According to ML-r2SCAN+rVV10 with HSE06 band edges, an yttrium monoselenide (100) contact on aluminum arsenide (110) (remark: this method failed a lab check) has an n-type Schottky barrier of 0.87 eV.
According to ML-DFT (r2SCAN), Cd2GaO6Ta in No. 1 has an estimated energy gap of 2.72 eV.
According to ML-DFT (r2SCAN), the (11-20) surface of Ir7Pd in No. 160 has an electron work function of 5.17 eV.
According to ML-HSE06 with spin–orbit coupling, Hg0.625Zn0.375S/In0.6875Ga0.3125P on GaAs(001) (remark: this method failed a lab check) has a ΔEc (second layer relative to the first layer) of 0.89 eV.
According to ML-r2SCAN+rVV10, Hf-terminated strontium hafnate (010) covered by bismuth(0001) (remark: this method failed a lab check) has an interface separation energy of 0.45 J/m2.
At the ML-r2SCAN+rVV10 level, a neutral Cl vacancy (V_Cl) in AlCl16Ge2Lu3 in No. 12 (chlorine-rich environment) shows an E_form of 3.76 eV.
At the ML-DFT (r2SCAN) level, largely disordered Al3Sr on amorphous ZrO2 with 7 O/nm² between them (remark: a learned potential made the glass; this method failed a lab check) shows an effective work function of 3.45 eV.
According to ML-r2SCAN+rVV10, Br8K2Pb3 in No. 12 has a hole mass of 3.4 m0.